Estimated by a model fitted to DFT

zinc-blende ZnTe, Cu on Zn's site next to Zr on Zn's site
functional: surrogate HSE06
binding energy for Cu_Zn(-1) + Zr_Zn(+2) → Cu_Zn–Zr_Zn(+1): 0.65 eV